Approximate values: calculated results with some random noise added.

Note on migration of the Ag interstitial in θ-aluminum(III) oxide (C2/m, q=+1) (remark: The lowest form's or the saddle's largest moves, in the smaller cell and then in HSE06, add up to over 0.8 Å, so HSE06's value is less sure): (2 0 1) in-plane migration barrier (upper bound) with approximate r2SCAN is about 2.26 eV.
Note on vacancy-mediated C diffusion on the O sublattice in wurtzite beryllium monoxide (P63mc, q=0): migration barrier within the (0 0 1) plane with approximate HSE06 is about 2.8 eV.
With exchange and correlation described by approximate r2SCAN, the solute energy difference (germanium interior minus silicon interior) for substitutional Sb on Ge or Si sites at the Ge/Si(111) interface (1.95×10¹⁴/cm²) is 0.3 eV.
The segregation energy normalized by the number of defects that approximate r2SCAN (Ansatz, on a learned potential's structure, mesh ang: 32) assigns to a Σ5(310) grain boundary in Mo with O at interstitial site 1 (2-fold supercell) is about -1.98 eV.
System: a pair made of a H interstitial and a Sc substitutional on Zr in monoclinic zirconium(IV) oxide (P21/c); functional: approximate r2SCAN; (0/-2) thermodynamic transition level above the valence band edge: about 3.66 eV.
In this work, the binding energy (isolated defects minus complex) for Fermi level in the middle of the gap for a pair made of a Zr substitutional on Sc and an Al substitutional on Sc in cubic scandium sesquioxide at the approximate HSE06 level is about -0.17 eV.
For a system consisting of the interface of InSb with InP1−xSbx (x = 0.75) on a (001) InSb substrate (remark: a layer has next to no gap), the approximate HSE06 + SOC band offset CBM(second layer) − CBM(first layer) is about -0.09 eV.
For Sr on Hf's site next to a vacancy of O in monoclinic HfO2 (P21/c), the energy of the lowest-lying structure found with net charge 0 and pair distance 3.57 Å, referenced to the closest pair expected from approximate r2SCAN is 1.25 eV.
With the approximate dielectric-dependent hybrid + SOC functional, the band offset VBM(first layer) − VBM(second layer) for the interface of KTaxSb1−xO3 (x = 0.5) with LaGaxSc1−xO3 (x = 0.5) on a (001) GdScO3 substrate works out to -0.62 eV.
Checked the approximate HSE06 binding energy (isolated defects minus complex) for neutral defects for a pair made of a Li interstitial and a Si substitutional on As in zincblende gallium monoarsenide and got about 2.12 eV.
Approximate r2SCAN puts the energy of the lowest-lying structure found with net charge +2 and pair distance 4.51 Å, referenced to the closest pair for F on O's site next to Ge on Y's site in cubic Y2O3 (Ia-3) at about 0.58 eV.
For Zr on Sc's site next to interstitial H in cubic Sc2O3 (Ia-3), the approximate r2SCAN (0/-2) thermodynamic transition level above the valence band edge is about 4.8 eV.
With approximate HSE06 + SOC, the segregation energy with respect to a bulk site for Sn for Ge in plane 5 (site 8, with 1 Ge and 3 Si as neighbours) at a contact of amorphous Ti0.50(Si,Ge)0.50 on Si0.5Ge0.5, wide sample 2 is about -0.07 eV.
What does approximate r2SCAN with HSE06 band edges give for the EF − Ev at the interface of the NbB2/AlGaN2(10-10) interface (remark: this method failed its lab check)? 3.1 eV.
